Machine-learning estimates, not calculations

a TmTl(100)/monoclinic BiVO4(010) junction was studied in surrogate r²SCAN+rVV10 (remark: this method failed a lab check: work of separation), where its work of separation (WoS) equals 3.49 J m-2.
a HoHg(100)/GaAs(110) junction was studied in surrogate r²SCAN+rVV10 (remark: this method failed a lab check: work of separation), where its work of separation (WoS) equals 2.23 J m-2.
Within surrogate r²SCAN+rVV10, a Ti2O3(11-20)/Zn2V2O7(111) junction (remark: this method failed a lab check: work of separation) is found to have a work of separation (WoS) of 2.26 J m-2.
Within surrogate r²SCAN+rVV10, a Ba2PdF6(100)/TmOI(001) junction is found to have a work of separation (WoS) of 0.17 J m-2.
an InTe(100)/Fe3Al2Si4(001) junction was studied in surrogate r²SCAN+rVV10, where its work of separation (WoS) equals 1.56 J m-2.